Estimates for ideal, clean interfaces

compound; functional; remark; result
Fd3̄m LiGa (111) with a Pm3̄m HoHg (100) overlayer; ML-estimated r²SCAN+rVV10; -; interface separation energy 1.81 J/m^2
P4/mbm YB₄ (100) with a Fm3̄m Ca (111) overlayer; ML-estimated r²SCAN+rVV10; -; interface separation energy 2.34 J/m^2
Zr (0001)/V-terminated V₃Si (001); ML-estimated r²SCAN+rVV10; this method has passed no lab check, and failed one on pairs that react; work of interfacial separation per unit area 3.96 J/m^2
R3̄ Y₆WO₁₂ (011̄2) with a P6/mmm YB₂ (101̄1) overlayer; ML-estimated r²SCAN+rVV10; this method failed a lab check: work of separation; interface separation energy 2 J/m^2
I4̄ Zr₃Te (100) with a Fm3̄m ScS (100) overlayer; ML-estimated r²SCAN+rVV10; -; interface separation energy 1.45 J/m^2
I4/mcm Ta₅Ge₃ (110) with a Pm3̄m Sr₃SnO (110) overlayer; ML-estimated r²SCAN+rVV10; -; interface separation energy 1.64 J/m^2
F4̄3m BN (100) with a Pm3̄m LaPb₃ (100) overlayer; ML-estimated r²SCAN+rVV10; this method failed a lab check: work of separation; interface separation energy 1.89 J/m^2
Cmcm YGe(111) on Fm-3m NdTe(100); ML-estimated r²SCAN+rVV10; -; interface separation energy 1.16 J/m^2